Estimates for ideal, clean interfaces

[ML-estimated r²SCAN+rVV10] FeF2(101)/BeO2H2(011): work of separation = 0.92 J/m2
[ML-estimated r²SCAN+rVV10] WC(10-10)/Cu3NbSe4(100) (remark: this method failed a lab check: work of separation): work of separation = 1.08 J/m2
[ML-estimated r²SCAN+rVV10] P63/mmc TaS2(0001) on Pm-3m MgAu(111): work of separation = 1.59 J/m2
[ML-estimated r²SCAN+rVV10] YAg(110)/IrF3(01-12) (remark: this method failed a lab check: work of separation): work of separation = 3.53 J/m2
[ML-estimated r²SCAN+rVV10] Rb2S(111)/RbCl(110): work of separation = 0.24 J/m2
[ML-estimated r²SCAN+rVV10] AgAuF4(112)/RbHoO2(10-14): work of separation = 1.02 J/m2
[ML-estimated r²SCAN+rVV10] I-42m Cu2CdGeSe4(001) on P-3m1 BaMg2Sb2(0001): work of separation = 0.72 J/m2
[ML-estimated r²SCAN+rVV10] Re(0001)/SrVO3(110) stack (remark: this method has passed no lab check, and failed one on pairs that react): work of separation = 1.63 J/m2
[ML-estimated r²SCAN+rVV10] Sr3SnO(100)/Ti5Si3(10-10): work of separation = 1.92 J/m2
[ML-estimated r²SCAN+rVV10] Ti3Al(10-10)/Cu(110): work of separation = 3.45 J/m2
[ML-estimated r²SCAN+rVV10] P6/mmm TiB2(0001) on P-31c Ti6O(10-10): work of separation = 7.12 J/m2
[ML-estimated r²SCAN+rVV10] Rh2P(110)/K(110): work of separation = 1.23 J/m2